Predictions of a model fitted to DFT for real and hypothetical materials:

## Zr3Ir/GaN (000-1) contact
ML-r2SCAN results
interface energy per unit area: -1.22 J/m2

## Mg3SnCl8 (R-3m)
ML-r2SCAN+rVV10 results
effective hole mass: 1.86 m0

## IrPd3Au intermetallic (Imma)
ML-r2SCAN results
plasma frequency ω_p: 4.61 eV

## zinc bismuth antimonide (ZnBiSb) (I4122), temperature: 300
ML-r2SCAN+rVV10 results
isotopically pure average lattice thermal conductivity at 300 K (r2SCAN, BTE): 1.67 W/m-K

## CuSbTeSe (P21/c), (100)-oriented surface
ML-r2SCAN results
ionisation energy: 4.72 eV

## Ti3Cd2Se2S6 (P4332)
ML-HSE06 results
predicted band-gap energy: 1.11 eV

## Sc5AuIn4 intermetallic (P3m1)
ML-r2SCAN results
predicted band-gap energy: 0.00 eV

## film of Bi (0001) on YF3 (001)
ML-r2SCAN+rVV10 with HSE06 band edges results
n-type barrier height: 4.44 eV